1. Ra3GaBiTe3Se3 (Cm): ML-vdW-DF-cx total magnetic moment per atom 0.000 μB per atom